Crystal & Symmetry & Theory & Remark & Highest-frequency Γ mode without LO–TO splitting [1/cm] \\
\hline
tetragonal Ge4Mn5O18 & P-42_1m & ML-DFT-r2SCAN & without LO-TO splitting & 845 \\
Ra3TiS5 & I4/mcm & ML-r2SCAN+rVV10 & without LO-TO splitting & 467 \\
PbBi2Se4 & R-3m & ML-HSEsol & without LO-TO splitting & 174 \\
Rb2La2Nb2OsO10 & R-3m & ML-DFT-r2SCAN & without LO-TO splitting & 775 \\
tetragonal GeMnNi2S6Sn2 & P-4m2 & ML-r2SCAN+U+rVV10 & without LO-TO splitting & 347 \\
tetragonal AuPd2Y & P4/mmm & ML-DFT-r2SCAN & without LO-TO splitting & 175 \\
monoclinic BaLi2S3SeSn & Cm & ML-DFT-r2SCAN & without LO-TO splitting & 390 \\
rhombohedral Ca2O6SiZn & R3 & ML-DFT-r2SCAN & without LO-TO splitting & 850 \\
monoclinic AlO12Ra6Ru2 & C2/m & ML-DFT-r2SCAN & without LO-TO splitting & 697 \\
rhombohedral Cu2O16P4SbY & R3 & ML-DFT-r2SCAN & without LO-TO splitting & 1201 \\
hexagonal CPt & P-6m2 & ML-DFT-r2SCAN & without LO-TO splitting & 708 \\
BaCr2Hf2 & I4/mmm & ML-DFT-r2SCAN & without LO-TO splitting & 227 \\